# Approximate values from a learned model for materials that may not exist (not first-principles results)

Within ML-r2SCAN+rVV10, AlICl6 [P21] (remark: without LO-TO splitting) is found to have a highest zone-center phonon of 480 cm⁻¹.